Read every value below as a machine-learned estimate of what the stated method would give, not as a calculation or measurement. Some random noise has been added.

For an interface between CaPb$_{3}$ and Si(001) containing a single Fe interstitial (remark: an idealized interface), surrogate r2SCAN gives the bulk-to-interface transfer energy (dopant energy at the best interface site minus that in the semiconductor) as -1.83 eV.
When one Ni atom in an interstitial position sitting between the Hf$_{4}$CuSi$_{4}$ film and the Si(110) surface (remark: an idealized interface) is treated with surrogate r2SCAN, the segregation energy (dopant energy at the best interface site minus that inside the semiconductor) is about -2.3 eV.
According to surrogate r2SCAN, the segregation energy (final minus initial energy as the dopant leaves the semiconductor interior for the best interface site) for the O_i defect at the Si(110) face beneath a layer of Ti$_{3}$Pt$_{5}$ (remark: an idealized interface) equals -0.6 eV.
The surrogate r2SCAN segregation energy (negative when the best interface site is more stable than a site inside the semiconductor) for one W atom in an interstitial position at the interface of Gd$_{3}$Si$_{5}$ on Si(110) (remark: an idealized interface) is -3.2 eV.
With the surrogate r2SCAN functional, the solute segregation energy (energy with the dopant at its preferred interface site less that with it in the semiconductor) for one Hf atom in an interstitial position at the SiGe(110) face beneath a layer of Cr$_{3}$Si (remark: an idealized interface) works out to -3.3 eV.
Surrogate r2SCAN interface segregation energy for one F atom in an interstitial position located at the Ge(001)/PdIn boundary (remark: an idealized interface): about -0.7 eV.
In the surrogate r2SCAN description of O at an interstitial site at the V$_{3}$Ge (relaxed from COD 1538974)/Si(110) interface (remark: an idealized interface), the dopant segregation energy (best interface site relative to the semiconductor interior, negative if the interface is preferred) is about -0.2 eV.
Surrogate r2SCAN segregation energy (final minus initial energy as the dopant leaves the semiconductor interior for the best interface site) for a single Cr interstitial at the interface of Cd on Ge(001) (remark: an idealized interface): -1.4 eV.
The minimum segregation energy (interface minus semiconductor interior, at the most favourable site) obtained with surrogate r2SCAN for interstitial Al at the boundary between Si(001) and a film of NiSb (NiAs type) (remark: an idealized interface) is -3.34 eV.
For the Se_Si substitutional defect at the interface between Ta$_{2}$B and Si(001) (remark: an idealized interface), the interfacial dopant segregation energy at the surrogate r2SCAN level of theory is -1.7 eV.
Our surrogate r2SCAN estimate of the interface segregation energy (referenced to the dopant inside the semiconductor, negative if the best interface site attracts it) for N occupying one Si site at the interface of Y$_{2}$Au on SiGe(110) (remark: an idealized interface) is -4.53 eV.
For reference, the surrogate r2SCAN dopant segregation energy (positive if the dopant prefers the semiconductor interior to every interface site) for Zr at an interstitial site sitting between the YRh film and the Si(001) surface (remark: an idealized interface) is about -2.8 eV.
